A fitted model's guesses for possibly hypothetical materials

We ran ML-r2SCAN with HSE06 band edges on the Pd$_{2}$B–Ge(110) interface (remark: this method failed a lab check) and found that its electron barrier is 0.58 eV.
We ran ML-r2SCAN with HSE06 band edges on the VNi$_{3}$–AlGaN$_{2}$(000$\bar{1}$) interface (remark: this method failed a lab check) and found that its electron barrier is 2.01 eV.
When the ScAl$_{3}$–InP(100) interface is calculated with ML-r2SCAN with HSE06 band edges (remark: this method failed a lab check), the electron barrier is 0.17 eV.
We ran ML-r2SCAN with HSE06 band edges on the ZrNi$_{2}$Ga–H-terminated diamond(111) interface (remark: this method failed a lab check) and found that its electron barrier is 4.58 eV.
We ran ML-r2SCAN with HSE06 band edges on LaC2 on InGaAs2(110) (remark: this method failed a lab check) and found that its electron barrier is -0.23 eV.
When the ZrRuSi–β-Ga$_{2}$O$_{3}$(001) interface is calculated with ML-r2SCAN with HSE06 band edges (remark: this method failed a lab check), the electron barrier is 0.01 eV.
When the TiCu–GaN(10$\bar{1}$0) interface is calculated with ML-r2SCAN with HSE06 band edges (remark: this method failed a lab check), the electron barrier is 0.57 eV.
We ran ML-r2SCAN with HSE06 band edges on the MgAg–Ga$_{2}$AsSb(001) interface (remark: this method failed a lab check) and found that its electron barrier is 0.02 eV.